Approximate values: calculated results with some random noise added.

For aluminum sitting on gallium or indium sites where the In0.5Ga0.5P layer meets the underlying GaAs(001) (1.56·10¹⁴ at./cm²), the energy to transfer the dopant from the GaAs interior to the interface at the approximate r²SCAN level of theory is -0.09 eV.
For Sn in place of Ge or Si at the interface of Si0.5Ge0.5 on Si(110) (1.19×10¹⁴ per cm²) (remark: the alloy is an ordered stand-in), approximate HSE gives the energy to transfer the dopant from the Si0.5Ge0.5 interior to the interface as 0.0 eV.
For a system consisting of In in place of Al or Ga at the interface of Al0.5Ga0.5As on GaAs(001) (1.56×10¹⁴ per cm²), the approximate r²SCAN energy to transfer the dopant from the GaAs interior to the interface is -0.01 eV.
The energy to transfer the dopant from the Si0.75Ge0.25 interior to the interface obtained with approximate HSE for Cl (interstitial) at the boundary between the Si0.75Ge0.25 layer and the underlying Si(001) (1.69·10¹⁴ at./cm²) (remark: the alloy is an ordered stand-in) is 0.03 eV.
The approximate r²SCAN number for the energy to transfer the dopant from the Si0.75Ge0.25 interior to the interface of Be in place of Ge or Si at the interface of Si0.75Ge0.25 on Si(110) (1.19×10¹⁴ per cm²) (remark: the alloy is an ordered stand-in) is about 0.08 eV.
The approximate HSE energy to transfer the dopant from the GaP interior to the interface for Cu (interstitial) at the boundary between the GaP layer and the underlying Si(001) (1.69·10¹⁴ at./cm²) is -0.67 eV.
Going by approximate r²SCAN, the segregation energy from bulk Ge for nitrogen occupying Ge or Si lattice sites at the interface of germanium on (111)-oriented silicon (1.95·10¹⁴ at./cm²) (remark: another sort of site lies lower) should be -0.63 eV.
For the energy to transfer the dopant from the GaP interior to the interface of Cu (interstitial) at the boundary between the GaP layer and the underlying Si(001) (1.69·10¹⁴ at./cm²), approximate HSE yields about -0.69 eV.
Estimated energy to transfer the dopant from the Al0.5Ga0.5As interior to the interface for Zn in place of Al or Ga at the interface of Al0.5Ga0.5As on GaAs(001) (0.78×10¹⁴ per cm²) (approximate r²SCAN): about -0.10 eV.
Note that the approximate r²SCAN energy to transfer the dopant from the Si0.25Ge0.75 interior to the interface for C in place of Ge or Si at the interface of Ge on Si0.25Ge0.75(001) (0.79×10¹⁴ per cm²) (remark: the alloy is an ordered stand-in) is about 0.0 eV.
Method: approximate HSE; property: segregation energy from bulk Si; structure: Be substituting for Ge or Si at the Si/Si0.75Ge0.25(001) interface (1.66·10¹⁴ at./cm²) (remark: the alloy is an ordered stand-in); value: about -0.26 eV.
If you need the segregation energy from bulk Ge for thallium occupying Ge or Si lattice sites at the interface of germanium on (110)-oriented silicon (0.8·10¹⁴ at./cm²), approximate r²SCAN gives about -0.03 eV.
Evaluating the segregation energy from bulk Ge for Cu in an interfacial interstitial site of the Ge-on-Si0.25Ge0.75(001) heterostructure (1.59·10¹⁴ at./cm²) (remark: another sort of site lies lower; the alloy is an ordered stand-in) with approximate HSE gives about -0.15 eV.
System: substitutional As on Ge or Si sites at the Si0.75Ge0.25/Si(110) interface (1.19·10¹⁴ at./cm²) (remark: the alloy is an ordered stand-in); functional: approximate HSE; segregation energy from bulk Si: about 0.01 eV.
The approximate r²SCAN prediction for the energy to transfer the dopant from the Si0.5Ge0.5 interior to the interface of substitutional Tl on Ge or Si sites at the Si0.5Ge0.5/Si(110) interface (0.6·10¹⁴ at./cm²) (remark: the alloy is an ordered stand-in) is -0.04 eV.
Note that the approximate HSE segregation energy from bulk Ge for O (interstitial) at the boundary between the GaAs layer and the underlying Ge(001) (1.55·10¹⁴ at./cm²) (remark: a nearly equal site gives another shift) is about -0.11 eV.
The entry for Na as an interstitial at the interface of Si0.5Ge0.5 on Si(110) (0.6×10¹⁴ per cm²) (remark: the alloy is an ordered stand-in) records the approximate r²SCAN segregation energy from bulk Si as about -0.43 eV.
The value we adopt for the approximate HSE segregation energy from bulk Si of aluminum occupying Ge or Si lattice sites at the interface of germanium on (111)-oriented silicon (1.95·10¹⁴ at./cm²) is -0.61 eV.
